Estimates from a network trained on simulations for possibly hypothetical materials

When Ag2NiFeF7 (Imma, orthorhombic) is calculated with ML-HSE06 hybrid DFT, the predicted band gap is 3.07 eV.

When Li2VI2Cl2 (Cmmm, orthorhombic) is calculated with ML-HSE06 hybrid DFT, the predicted band gap is 4.11 eV.

When Rb2ZnPt3O6 (R-3m, rhombohedral) is calculated with ML-HSE06 hybrid DFT, the predicted band gap is 1.04 eV.

We ran ML-HSE06 hybrid DFT on Zr2PtSi2 (C2/m, monoclinic) and found that its predicted band gap is 0.00 eV.

We ran ML-HSE06 hybrid DFT on Ti18H30Br3N3O2 (P-3m1) and found that its predicted band gap is 0.00 eV.

When C3H18BrLaNO13As3 (Cc, monoclinic) is calculated with ML-HSE06 hybrid DFT, the predicted band gap is 5.91 eV.

We ran ML-evGW0 on Ca2SiTcO7 (P63mc, hexagonal) and found that its predicted band gap is 2.07 eV.

We ran ML-HSE06 hybrid DFT on FrPuF5 (P21/c, monoclinic) and found that its predicted band gap is 3.79 eV.

We ran ML-HSE06 hybrid DFT on Rb2Er2Al2SeO10 (P21/c, monoclinic) (remark: 4f levels left out) and found that its predicted band gap is 3.97 eV.

We ran ML-HSE06 hybrid DFT on SrYCuSe3 (P21/m) and found that its predicted band gap is 1.51 eV.

We ran ML-HSE06 hybrid DFT on SrAg3Au2 (P6/mmm, hexagonal) and found that its predicted band gap is 0.00 eV.

When Ba3MnPu2O9 (P321, trigonal) is calculated with ML-GW (G₀W₀@r²SCAN), the predicted band gap is 1.85 eV.

We ran ML-HSE06 hybrid DFT on Sr4PI5 (Immm, orthorhombic) and found that its predicted band gap is 2.66 eV.

When InSb3Te3 (R-3m, rhombohedral) is calculated with ML-HSE06 hybrid DFT, the predicted band gap is 0.00 eV.

When Cu3GeSi2O9 (C2/m) is calculated with ML-HSE06 hybrid DFT, the predicted band gap is 4.11 eV.

We ran ML-HSE06 hybrid DFT on K2LiGaAs2 (Cmce, orthorhombic) and found that its predicted band gap is 1.69 eV.